crystal & symmetry & theory & remark & estimated band gap [eV] \\
\hline
trigonal Ir$_3$Se$_4$ & P-3m1 & ML-r2SCAN+rVV10 & - & 0.00 \\
C24H20Cd2Cl2I12O2 & P-1 & ML-r2SCAN+rVV10 & - & 1.61 \\
triclinic Ba$_4$ThTi$_3$B$_2$O$_{15}$ & P-1 & ML-DFT-r2SCAN & - & 3.04 \\
Mo16FeGa31 & Fmm2 & ML-DFT-r2SCAN & - & 0.00 \\
orthorhombic NiPd$_3$O$_4$ & Cmmm & ML-r2SCAN+U & - & 0.11 \\
orthorhombic TbNbGa$_3$B$_3$ & Pmm2 & ML-DFT-r2SCAN & 4f levels left out & 0.00 \\
SrMgSn & Pnma & ML-DFT-r2SCAN & - & 0.00 \\
rhombohedral Sr$_4$CaMg$_2$ & R-3m & ML-DFT-r2SCAN & - & 0.00 \\